At the ML-r2SCAN meta-GGA level, V$_{4}$Zn$_{2}$C [Fd$\bar{3}$m] shows a cell volume per atom of 12.2 A^3/atom.

According to ML-r2SCAN+rVV10, Ge3Se2S [Pnma] has a cell volume per atom of 22.9 A^3/atom.

At the ML-r2SCAN+rVV10 level, GaGe$_{7}$Rh$_{8}$Se$_{4}$ [R3] shows a cell volume per atom of 16.7 A^3/atom.

According to ML-r2SCAN meta-GGA, Sc$_{2}$Re$_{7}$N$_{14}$ [C222$_{1}$] has a cell volume per atom of 11.2 A^3/atom.